ML-DFT-r2SCAN predicts that the (211) surface of Sr2HfGaCu2 (Imma) has a work function of 2.91 eV. ML-r2SCAN+rVV10 gives Rh(001) on RuSi(110) (caesium chloride structure) (remark: this method failed a lab check) a work of separation of 4.90 J/m². ML-r2SCAN+rVV10 predicts that Ba₅Li₆CrBiSb₇ (P1, no. 1) (remark: without LO-TO splitting) has a highest zone-center phonon of 336 cm-1. ML-r2SCAN+rVV10 gives H₆C₂N₃ (P2₁/c, no. 14) a hole mass of 3.9 m_e. ML-r2SCAN+rVV10 gives Ca₄BeSb₂Te₂ (Cm, no. 8) a shear modulus of 25.3 GPa. ML-r2SCAN+rVV10 predicts that monolayer HfSe2 on HfN(100) has a unrelaxed work of separation of 1.63 J/m². ML-DFT-r2SCAN predicts that HfCo₄Mn (F4̄3m, no. 216) has a formation energy of -0.22 eV/atom. ML-DFT-r2SCAN predicts that the (101̄2) surface plane of Zr₆FeZn₂ (P6̄2m, no. 189) has a work function of 3.64 eV.